ML estimates for real and hypothetical materials.

Calculations on HfTa2Ir (F-43m) with ML-DFT (r2SCAN) yield a predicted SOC-corrected band gap of 0.00 eV.
With ML-DFT (r2SCAN), we obtain for CoLa4Sb3 (P4/mmm) a predicted SOC-corrected band gap of 0.00 eV.
Calculations on HO3SmTi (C2/m) with ML-hybrid DFT (HSE06) (remark: 4f levels left out) yield a predicted SOC-corrected band gap of 4.21 eV.
With ML-hybrid DFT (HSE06), we obtain for Hg2OS (P21/c) a predicted SOC-corrected band gap of 1.00 eV.
With ML-HSE06+D3, we obtain for GaIn4Sb5 (Imm2) a predicted SOC-corrected band gap of 0.23 eV.
With ML-DFT (r2SCAN), we obtain for MgPdPt4 (P-6m2) a predicted SOC-corrected band gap of 0.00 eV.
Calculations on C12H25Cl3CuN4 (R3) with ML-r²SCAN+rVV10 yield a predicted SOC-corrected band gap of 1.08 eV.
With ML-hybrid DFT (HSE06), we obtain for HgKLiSe2 (I-4m2) a predicted SOC-corrected band gap of 1.34 eV.
With ML-HSE06+D3, we obtain for As2Rb4S5 (Cc) a predicted SOC-corrected band gap of 3.12 eV.
With ML-r²SCAN+U, we obtain for Ti2Cr2Fe2Ge2O15 (R-3) a predicted SOC-corrected band gap of 0.52 eV.
Calculations on InPdRuZr (F-43m) with ML-DFT (r2SCAN) yield a predicted SOC-corrected band gap of 0.00 eV.
Calculations on AlAuCu4 (Pmmn) with ML-DFT (r2SCAN) yield a predicted SOC-corrected band gap of 0.00 eV.